# Surrogate-model predictions for materials that may not exist (not simulated directly)

Within ML-HSE, ZnGe4Os8O16F8 [P-1] is found to have an estimated band-gap energy of 0.94 eV.
Within ML-r²SCAN, Co3Al in contact with amorphous SiO2 (remark: a learned potential made the glass) is found to have a rigid work of separation of 0.89 J m⁻².
Within ML-r2SCAN+rVV10, melt-quenched amorphous In35Ge26Te39 (remark: a learned potential made the glass) is found to have a Young's modulus of 35.1 GPa.
Within ML-r²SCAN, amorphous Hf89Bi11 oxynitride with 16% N (remark: a learned potential made the glass) is found to have a static relative permittivity of 22.3.
Within ML-RPBE, the (001) surface of Hf1 N2 Sr1 [P4/nmm] is found to have a RPBE-calculated carbon adsorption energy ΔE_C* of 3.13 eV.
Within ML-HSE06+D3, Ag2 Cs1 Sb1 [Pmmn] is found to have an estimated band-gap energy of 0.76 eV.
Br2 Ca2 O1 [P21/c] was studied in ML-r²SCAN (remark: without LO-TO splitting), where its highest-frequency Γ mode without LO–TO splitting equals 500 cm-1.
Within ML-r2SCAN with HSE06's shift, amorphous Nb27Ti73 (remark: a learned potential made the glass; this method failed a lab check) is found to have an estimated Eg (Tauc) of 2.79 eV.
Within ML-r²SCAN, the LaB6/BAs(110) metal-semiconductor junction is found to have an energy per unit interface area of 1.77 J m⁻².
Within ML-r2SCAN+rVV10, amorphous Au82Al16Nb2 oxide (remark: a learned potential made the glass) is found to have a Young's modulus of 62 GPa.
Within ML-r2SCAN+rVV10, BiOCl monolayer/Pt3Sn(111) is found to have an unrelaxed W_sep of 0.34 J m⁻².
Within ML-r²SCAN, gallium dissolved at low concentration in fcc Al is found to have a heat of solution with respect to the pure elemental solute of 0.30 eV.
Within ML-r2SCAN+D3, amorphous Ge14Si9Te77 (remark: a learned potential made the glass) is found to have a formation energy of 0.07 eV per atom.
melt-quenched amorphous Al49N4H47 (ρ = 1.725 g/cm³) was studied in ML-r²SCAN (remark: a learned potential made the glass), where its static relative permittivity equals 9.0.
La1 Na1 Te2 [Pmmn] was studied in ML-r2SCAN+rVV10, where its mh* equals 0.87 m_e.
Within ML-r²SCAN, the (10-12) surface of Ba1 Ca1 Se2 [P3121] is found to have a valence band maximum below the vacuum level of 4.44 eV.